Crystal & Symmetry & System & Theory & Remark & Result \\
\hline
(Ce,Dy)O$_{x}$-inserted amorphous SiO$_{2}$/HfO$_{2}$ (inserted cations: 75% Ce, 25% Dy) & - & - & ML-DFT (r2SCAN) & a learned potential made the glass; this method failed a lab check; the HfO2 is largely crystalline & shift in threshold voltage -0.458 V \\
cubic Li$_{2}$S(110) grown on orthorhombic Ag$_{2}$O$_{3}$(110) & - & - & ML-r2SCAN+rVV10 with HSE06 band edges & - & ΔE$_{v}$ (Li$_{2}$S relative to Ag$_{2}$O$_{3}$) 0.50 eV \\
MnNaF$_{6}$ & C2 & - & ML-DFT (r2SCAN) & - & modulus of elasticity in shear 8.6 GPa \\
NaAlTiO4 & Pmc21 & (101) surface & ML-DFT (r2SCAN) & - & surface energy 1.11 J/m^2 \\
SnSb$_{2}$O$_{7}$ & Pnma & - & ML-hybrid DFT (HSE06) & - & estimated band gap 2.44 eV \\
(Ra,Sc)O$_{x}$-inserted amorphous SiO$_{2}$/HfO$_{2}$ (inserted cations: 50% Ra, 50% Sc) & - & - & ML-DFT (r2SCAN) & a learned potential made the glass; this method failed a lab check; the HfO2 is largely crystalline & shift in threshold voltage -0.701 V \\
Cu$_{4}$Ca$_{2}$GeS$_{8}$O$_{14}$ & P2$_{1}$2$_{1}$2$_{1}$ & - & ML-DFT (r2SCAN) & - & ε$_{inf}$ 3.99 \\
Ag(001) on top of orthorhombic perovskite-structured YAlO$_{3}$(001) & - & - & ML-r2SCAN+rVV10 & this method failed a lab check & W$_{sep}$ 0.90 J/m^2 \\